Machine-learning estimates, not calculations

P63/mmc Hf(10-11) on Pm-3m LuPd(111)
functional: ML-r2SCAN+rVV10
separation work: 3.13 J m-2

Pm-3m LaPb3(100) on Fm-3m Co2MnGa(111)
functional: ML-r2SCAN+rVV10
separation work: 2.68 J m-2

Ca(001) on a ZrSi(210) substrate
functional: ML-r2SCAN+rVV10
remark: this method has passed no lab check, and failed one on pairs that react
ideal work of separation (W_sep): 1.69 J m-2

Im-3m W(110)/I4/m Ti₅Te₄(100)
functional: ML-r2SCAN+rVV10
separation work: 1.63 J m-2

Cr(110) on a rutile-type GeO₂(100) substrate
functional: ML-r2SCAN+rVV10
remark: this method failed a lab check: a work of adhesion's change between two substrates
ideal work of separation (W_sep): 3.62 J m-2

Fm-3m LaMg₃(111)/R-3m LiPb(10-11)
functional: ML-r2SCAN+rVV10
separation work: 1.64 J m-2

P-3m1 BaMg₂Bi₂(0001)/Pmc2₁ AlGaN₂(100) [wurtzite (11-20)]
functional: ML-r2SCAN+rVV10
separation work: 1.16 J m-2

Im-3m Na(110)/I4/mmm Hf₃Te₂(001)
functional: ML-r2SCAN+rVV10
separation work: 0.57 J m-2